Estimates for ideal, clean interfaces

With ML-predicted r²SCAN+rVV10, we obtain for the YAg(110)/Ag<sub>2</sub>BaGeS<sub>4</sub>(100) interface (remark: this method failed a lab check: work of separation) an ideal work of separation (W<sub>sep</sub>) of 1.72 J/m^2.

Calculations on the Mo<sub>5</sub>Si<sub>3</sub>(101)/SnWO<sub>4</sub>(010) interface with ML-predicted r²SCAN+rVV10 (remark: this method failed a lab check: work of separation) yield an ideal work of separation (W<sub>sep</sub>) of 1.78 J/m^2.

With ML-predicted r²SCAN+rVV10, we obtain for P63/mcm Nb5N6(0001) on Fdd2 Ag2O3(010) (remark: this method failed a lab check: work of separation) an ideal work of separation (W<sub>sep</sub>) of 5.84 J/m^2.

With ML-predicted r²SCAN+rVV10, we obtain for the V(110)/Co<sub>2</sub>MnSi(110) interface an ideal work of separation (W<sub>sep</sub>) of 5.29 J/m^2.

Calculations on the TaNi<sub>2</sub>(110)/MgMoN<sub>2</sub>(10-10) interface with ML-predicted r²SCAN+rVV10 (remark: this method failed a lab check: work of separation) yield an ideal work of separation (W<sub>sep</sub>) of 2.01 J/m^2.

Calculations on Pmmn RuB2(100) on P6/mmm YSi2(11-20) with ML-predicted r²SCAN+rVV10 yield an ideal work of separation (W<sub>sep</sub>) of 2.4 J/m^2.

Calculations on the NbIr(110)/Al(100) interface with ML-predicted r²SCAN+rVV10 yield an ideal work of separation (W<sub>sep</sub>) of 5.06 J/m^2.

With ML-predicted r²SCAN+rVV10, we obtain for the Sn(110)/RuSb<sub>2</sub>(110) interface (remark: this method failed a lab check: work of separation) an ideal work of separation (W<sub>sep</sub>) of 1.33 J/m^2.

With ML-predicted r²SCAN+rVV10, we obtain for the TiC(100)/HfSiS(001) interface an ideal work of separation (W<sub>sep</sub>) of 0.46 J/m^2.

Calculations on the Nb<sub>4</sub>AlC<sub>3</sub>(0001)/ZnSe(111)B interface with ML-predicted r²SCAN+rVV10 (remark: this method failed a lab check: work of separation) yield an ideal work of separation (W<sub>sep</sub>) of 2.76 J/m^2.

With ML-predicted r²SCAN+rVV10, we obtain for the NiAl(110)/tetragonal zirconia-type ZrO<sub>2</sub>(101) interface (remark: this method failed a lab check: a work of adhesion's change between two substrates) a separation work of 0.98 J/m^2.

Calculations on the Ni<sub>3</sub>Ge(110)/KHgF<sub>3</sub>(110) interface with ML-predicted r²SCAN+rVV10 (remark: this method failed a lab check: work of separation) yield an ideal work of separation (W<sub>sep</sub>) of 2.29 J/m^2.

Calculations on the ThIr<sub>5</sub>(0001)/HfB<sub>12</sub>(111) interface with ML-predicted r²SCAN+rVV10 yield an ideal work of separation (W<sub>sep</sub>) of 6.36 J/m^2.

Calculations on the ZrTe<sub>5</sub>(010)/CaF<sub>2</sub>(111) interface with ML-predicted r²SCAN+rVV10 (remark: this method failed a lab check: work of separation) yield an ideal work of separation (W<sub>sep</sub>) of 0.18 J/m^2.

With ML-predicted r²SCAN+rVV10, we obtain for the Sn(110)/hexagonal NbN(10-11) interface an ideal work of separation (W<sub>sep</sub>) of 2.74 J/m^2.

With ML-predicted r²SCAN+rVV10, we obtain for the Zr<sub>2</sub>Si(101)/V(100) interface an ideal work of separation (W<sub>sep</sub>) of 3.64 J/m^2.